Surrogate-model predictions

{"compound": "zinc-blende GaAs", "system": "F atom at an interstitial site beside Cu substituting for Ga", "method": "ML-estimated HSE06", "binding energy (positive if they attract) (Fermi level at the valence band's top) [eV]": 0.4}
{"compound": "tetragonal SrTiO3", "space_group": "I4/mcm", "system": "substitutional Cd on the Sr sublattice next to a Ga atom occupying a Sr site", "method": "ML-predicted HSE06", "binding energy associated with Cd_Sr(0) + Ga_Sr(+1) + h⁺ → Cd_Sr–Ga_Sr(+2) [eV]": 0.09}
{"compound": "quartz (SiO2)", "space_group": "P3221", "system": "nearest-neighbour pair of the Ca-on-Si substitution and the C_O substitutional defect", "method": "estimated HSE06", "binding energy (positive if they attract) (C_O(0) + Ca_Si(0) → C_O–Ca_Si(0)) [eV]": 4.95}
{"compound": "beta-Si3N4", "system": "substitutional Al on the Si site and a single O atom replacing N on neighbouring sites", "method": "estimated HSE06", "binding energy evaluated at mid-gap [eV]": 1.3}
{"compound": "4H-SiC", "system": "complex of B in place of one Si atom and a F_i interstitial", "method": "ML-estimated HSE06", "binding energy of the complex formed via B_Si(-1) + F_i(-1) → B_Si–F_i(-2) [eV]": -0.52}
{"compound": "Hf0.5Zr0.5O2 in hafnia's polar orthorhombic form, with Hf and Zr in alternate (001) planes", "system": "single Na atom replacing Zr immediately neighbouring a single O interstitial", "method": "ML-predicted HSE06", "charge-neutral pair binding energy [eV]": 1.73}
{"compound": "C", "space_group": "Fd-3m", "system": "silicon hopping via vacancies, diamond-cubic, on C's site, paired with a vacancy of C, charge 0", "method": "ML-predicted r2SCAN", "kinetic barrier to long-range diffusion [eV]": 8.14}
{"compound": "zinc-blende ZnTe", "system": "interstitially diffusing Cu [+2]", "method": "ML-r2SCAN", "migration enthalpy [eV]": 0.41}
{"compound": "rhombohedral LaAlO3", "system": "nearest-neighbor pair of substitutional Br on the O sublattice and a Be atom occupying a La site", "method": "ML-predicted HSE06", "remark": "shallow levels aren't counted", "E(+4/+2) − E_VBM [eV]": 0.44}
{"compound": "wurtzite ZnO", "system": "single Li interstitial as a nearest neighbour of an interstitial H atom", "method": "surrogate HSE06", "binding energy with the Fermi level at the conduction band's bottom [eV]": -0.32}
{"compound": "2H-MoS2", "space_group": "P63/mmc", "system": "Ni replacing a Mo atom next to a Cu atom at an interstitial site", "method": "ML-predicted HSE06", "remark": "shallow levels aren't counted", "-1/-2 charge-state transition energy above the VBM [eV]": 1.21}
{"compound": "LiTaO3", "system": "S_O with a neighbouring V_O [+2], rhombohedral", "method": "ML-predicted r2SCAN", "migration barrier [eV]": 2.08}
{"compound": "polar orthorhombic HfO2", "system": "Sr on the Hf sublattice immediately neighbouring the Al_Hf substitutional defect", "method": "surrogate HSE06", "binding energy for E_F pinned at the host's own trapped hole's level [eV]": 0.6}
{"compound": "monoclinic ZrO2", "space_group": "P21/c", "system": "Be on the Zr sublattice as a nearest neighbour of the Al_Zr substitutional defect", "method": "ML-predicted HSE06", "binding energy of the complex formed via Al_Zr(-1) + Be_Zr(-2) → Al_Zr–Be_Zr(-3) [eV]": 0.02}
{"compound": "Si", "space_group": "Fd-3m", "system": "Zr_Si-V_Si pair in charge state -1, diamond-cubic", "method": "ML-r2SCAN", "diffusion barrier [eV]": 2.16}
{"compound": "bixbyite In2O3", "system": "Si on In's site next to interstitial Co", "method": "ML-HSE06", "fixed-charge binding energy (q = +4) [eV]": -0.09}
{"compound": "zinc-blende InP", "space_group": "F-43m", "system": "Si occupying one In site with Li substituting for In as its nearest neighbour", "method": "ML-predicted HSE06", "complex binding energy with E_F at the conduction band's bottom [eV]": 0.62}
{"compound": "h-BN", "system": "complex of F at a N site and interstitial Cl", "method": "ML-predicted HSE06", "charge-neutral pair binding energy [eV]": 3.18}
{"compound": "AlN", "space_group": "P63mc", "system": "migration of interstitial phosphorus, wurtzite, charge +1", "method": "ML-r2SCAN", "migration enthalpy [eV]": 1.16}
{"compound": "hafnon, HfSiO4", "system": "B_Hf substitutional defect with Sc substituting for Si as its nearest neighbour", "method": "ML-HSE06", "remark": "shallow levels aren't counted", "thermodynamic -3/-4 level above the valence band [eV]": 7.02}
{"compound": "CuAu-I ordered InGaAs2", "space_group": "P-4m2", "system": "C replacing a Ga atom beside Ba at a Ga site, an ordered alloy", "method": "ML-HSE06", "neutral binding energy [eV]": 1.28}
{"compound": "AlAs", "system": "Si_Al–V_Al complex carrying total charge -2, zinc-blende", "method": "ML-estimated HSE06", "migration barrier [eV]": 2.41}
{"compound": "CaF2", "space_group": "Fm-3m", "system": "C on F's site next to Re on Ca's site", "method": "surrogate HSE06", "remark": "shallow levels aren't counted", "transition level above valence band (+5/+4) [eV]": 2.91}
{"compound": "A-type La2O3", "system": "Hf_La substitution paired with Ti on the La site", "method": "estimated HSE06", "remark": "shallow levels aren't counted", "ε(+2/+1) measured down from the conduction band edge [eV]": 1.41}
{"compound": "hcp Ti", "system": "P substituting Ti and migrating via a Ti vacancy", "method": "surrogate r2SCAN", "energy barrier for diffusion (excluding formation) [eV]": 1.22}
{"compound": "bulk 2H-WSe2", "system": "F on Se's site next to K on W's site", "method": "surrogate HSE06", "binding energy for all-neutral constituents [eV]": 2.83}
{"compound": "SiGe, ordered as zinc blende (the real alloy is random)", "system": "lithium replacing a silicon atom paired with an extra, interstitial carbon atom", "method": "surrogate HSE06", "binding energy associated with Li_Si(-2) + C_i(0) → Li_Si–C_i(-2) [eV]": 1.19}
{"compound": "β-Ga2O3", "space_group": "C2/m", "system": "N at an O site next to Sr in place of one Ga atom", "method": "ML-HSE06", "binding energy (positive if they attract) (N_O(+2) + Sr_Ga(-1) → N_O–Sr_Ga(+1)) [eV]": 1.19}
{"compound": "cubic Sc2O3", "system": "nearest-neighbor pair of the oxygen vacancy and substitutional carbon on the oxygen sublattice", "method": "estimated HSE06", "remark": "shallow levels aren't counted", "E(+1/0) − E_VBM [eV]": 3.03}
{"compound": "zinc-blende BAs", "system": "Be(B) diffusing via V(B) carrying total charge +2", "method": "ML-estimated r2SCAN", "diffusion barrier [eV]": 3.13}
{"compound": "wurtzite GaN", "space_group": "P63mc", "system": "Br on N's site next to F on N's site", "method": "estimated HSE06", "remark": "shallow levels aren't counted", "ε(+4/+2) above the valence band maximum [eV]": 1.56}
{"compound": "Al2O3", "system": "+3 state of W on interstitial sites, corundum", "method": "ML-estimated r2SCAN", "migration barrier [eV]": 3.61}